However they are worded, all statements below give machine-learned estimates of the named method's results, not calculations or measurements. Some random noise has been added.

Within the ML-predicted r2SCAN approximation, the energy of segregation (dopant at the optimal interface site minus dopant in the semiconductor) for the B interstitial located at the Si(110)/CoSi boundary (remark: an idealized interface) takes the value -3.3 eV.
The value we adopt for the ML-predicted HSE06 pair stabilization energy (energy saved by combining two neutral defects into a neutral complex) of a single Sn atom replacing Si with one P atom in place of a host Ge atom as its nearest neighbour in SiGe, ordered as zinc blende (the real alloy is random) is 0.4 eV.
In the ML-predicted HSE06 description of a complex of a single Li interstitial and Fe on the Si sublattice at nearest-neighbour separation in SiGe, ordered as zinc blende (the real alloy is random), the association energy (energy released on pairing, with all species neutral) is 1.3 eV.
The ML-predicted r2SCAN data give the solute segregation energy (energy with the dopant at its preferred interface site less that with it in the semiconductor) for Si at a site normally held by Ge where YB2 meets Ge(001) (remark: an idealized interface) as 0.02 eV.
Entry for VSi-ended A15-type V3Si(001) covered first with N at 10.7 atoms per nm² and then with Cr(110) (remark: not checked against measurements): ML-predicted r2SCAN relaxed separation energy per unit area = 3.4 J/m².
For a vacancy whose nearest neighbours include four C in germanium after capturing an extra Pd atom between lattice sites (remark: all defects neutral), we find the ML-predicted HSE06 interstitial trapping energy to be about 2.24 eV.
Entry for one Mg atom in place of a host Si atom with the Bi_Si substitutional defect as its nearest neighbour in SiGe (F-43m) (remark: all defects neutral): ML-predicted HSE06 binding energy = 1.2 eV.
For the complex binding energy (sum of the two neutral formation energies minus that of the neutral pair) of a single Hf interstitial in the first coordination shell of the V_Ge defect in SiGe, ordered as zinc blende (the real alloy is random), ML-predicted HSE06 yields 2.9 eV.
